{"compound": "orthorhombic intermetallic CaAuInGa2", "space_group": "Imm2", "method": "ML-r²SCAN", "resistivity times mean free path along best axis [×10⁻¹⁶ Ω m²]": 13}